Task: estimate the ML-r²SCAN with HSE06's shift result for amorphous As–Se–S (25 at.% As, 9 at.% Se and 66 at.% S) (remark: a learned potential made the glass; this method failed a lab check).
Answer: predicted Tauc gap 2.06 eV